{"compound": "Ag2 Mg1 S4 Si1", "space_group": "Pc", "method": "ML-HSE06 hybrid DFT", "estimated band gap [eV]": 3.18}
{"compound": "Ba1 Bi1 K1 O6 Sn1", "space_group": "F-43m", "method": "ML-HSE06 hybrid DFT", "estimated band gap [eV]": 0.52}
{"compound": "Bi5GdO8", "space_group": "P3m1", "method": "ML-HSE06 hybrid DFT", "estimated band gap [eV]": 0.46}
{"compound": "Br2 Cd1 H3 O3 Y1", "space_group": "P21/m", "method": "ML-HSE06+D3", "estimated band gap [eV]": 4.26}
{"compound": "Ba2 In3 Na15 S16 Si1", "space_group": "P1", "method": "ML-HSE06 hybrid DFT", "estimated band gap [eV]": 3.46}
{"compound": "Ge7 Si2 Sn2", "space_group": "I-4", "method": "ML-HSE06 hybrid DFT", "estimated band gap [eV]": 0.77}
{"compound": "Cd3Pt(H2PO3)8·4H2O", "space_group": "P1", "method": "ML-HSE06 hybrid DFT", "estimated band gap [eV]": 4.24}
{"compound": "Ga2Th2O7", "space_group": "P-1", "method": "ML-HSE06 hybrid DFT", "estimated band gap [eV]": 5.23}
{"compound": "H1 Mg1 Po1", "space_group": "C2/m", "method": "ML-HSE06 hybrid DFT", "estimated band gap [eV]": 2.03}
{"compound": "C2H7NSi", "space_group": "Cc", "method": "ML-HSE06 hybrid DFT", "estimated band gap [eV]": 5.97}
{"compound": "Br1 Hf1 Sb1", "space_group": "C2/m", "method": "ML-HSE06 hybrid DFT", "estimated band gap [eV]": 0.00}
{"compound": "intermetallic Rh2IrPt9", "space_group": "P4/mmm", "method": "ML-HSE06 hybrid DFT", "estimated band gap [eV]": 0.00}
{"compound": "As2 Br3 P1 Sr6", "space_group": "C2/m", "method": "ML-HSE06 hybrid DFT", "estimated band gap [eV]": 2.11}
{"compound": "C3H4ON2S", "space_group": "P-1", "method": "ML-GW (G0W0 from r2SCAN)", "estimated band gap [eV]": 5.20}
{"compound": "LiYO2", "space_group": "R-3m", "method": "ML-DD-r2SCANH with spin-orbit coupling", "estimated band gap [eV]": 7.32}
{"compound": "OsTe2 (osmium telluride)", "space_group": "P63/mmc", "method": "ML-HSE06 hybrid DFT", "estimated band gap [eV]": 0.66}
{"compound": "BaMgO2", "space_group": "R-3m", "method": "ML-HSE06 hybrid DFT", "estimated band gap [eV]": 3.36}
{"compound": "F2 Mo1 O4 Sn1", "space_group": "P2/c", "method": "ML-HSE06 hybrid DFT", "estimated band gap [eV]": 4.15}
{"compound": "Sr3Bi2V3O14 (strontium bismuth vanadium oxide)", "space_group": "P-1", "method": "ML-HSE06 hybrid DFT", "estimated band gap [eV]": 0.78}
{"compound": "GaPoI", "space_group": "Pbca", "method": "ML-DD-r2SCANH with spin-orbit coupling", "estimated band gap [eV]": 2.06}
{"compound": "Sr2C (strontium carbide)", "space_group": "P4/mmm", "method": "ML-HSE06 hybrid DFT", "estimated band gap [eV]": 0.00}
{"compound": "B4 Cr3 La1 O12", "space_group": "C2", "method": "ML-HSE06 hybrid DFT", "estimated band gap [eV]": 4.64}
{"compound": "Cs8Al2O7 (cesium aluminum oxide)", "space_group": "P1", "method": "ML-HSE06 hybrid DFT", "estimated band gap [eV]": 3.32}
{"compound": "Mg4Hg11BeTe16 (magnesium mercury beryllium telluride)", "space_group": "I-42m", "method": "ML-HSEsol", "estimated band gap [eV]": 0.84}